Estimated by a model fitted to DFT

Compound & Symmetry & System & Method & Remark & Result \\
\hline
HfO2 & Pca21 & F on O's site next to interstitial Fe & ML-estimated hybrid DFT (HSE06) & - & complex binding energy (positive = bound) for F_O⁺ + Feᵢ³⁺ ⇌ (F_O–Feᵢ)⁴⁺ -0.53 eV \\
monoclinic ZrO₂ & P2₁/c & Cuᵢ-Fᵢ pair & ML-hybrid DFT (HSE06) & shallow levels aren't counted & ε(2+/+) − Ev 1.03 eV \\
Si & - & Se_Si-Beᵢ pair & ML-predicted hybrid DFT (HSE06) & - & complex binding energy (positive = bound) for Se_Si²⁺ + Beᵢ⁰ ⇌ (Se_Si–Beᵢ)²⁺ 0.82 eV \\
ZnO & - & Be_Zn-V_O pair & surrogate hybrid DFT (HSE06) & - & complex binding energy (positive = bound) for Be_Zn⁰ + V_O²⁺ ⇌ (Be_Zn–V_O)²⁺ 0.64 eV \\